# Surrogate-model predictions for possibly hypothetical materials (not simulated directly)

[ML-DFT-HSE06] AgZnBeAlTe4 (space group P-1): estimated band gap = 2.41 eV